ML-r2SCAN meta-GGA gives Ni5Cu3Ge2 (Cmcm) an interband ε2 (0.75 eV) of 54.
ML-r2SCAN meta-GGA gives La3NiB5 (P-62m) an interband ε2 (0.75 eV) of 35.6.